Estimates, from a fitted model

Columns: ML-estimated Debye temperature [K]; ML-estimated shear modulus μ [GPa]; ML-estimated formation enthalpy [eV/atom]; ML-estimated melting point [K]
Nb0.32Mo0.68B2 is 752 196 -0.51 2800
Ni3OPr [Pm-3m] is 314 53 -1.07 1600
B2Os5W3 is 392 179 -0.14 2600
LuFe2B2C is 435 88 -0.46 2000
Cr0.3Ru0.7 is 465 128 0.05 1900
O4Pr4Se4Ti is 273 36.6 -2.86 1800
Ag8SiSe6 is 151 12.5 -0.23 1100
CuMg2O4Sr is 502 65 -2.44 1800
MoTe1.86Se0.14 is 214 30.1 -0.35 1400
Co2.3Mn0.7Ga is 375 73 -0.27 1400
Ce2SiZn5 is 279 42.5 -0.51 1400
Cs0.8K0.2F is 190 11.2 -2.88 950
Pb0.6Sn0.4I2 is 106 7.7 -0.56 640
ErMnPd is 234 36.6 -0.61 1500
Ca3F6NiRh is 401 39.5 -3.13 1400
Ho2NbSi3 is 407 76 -0.82 2100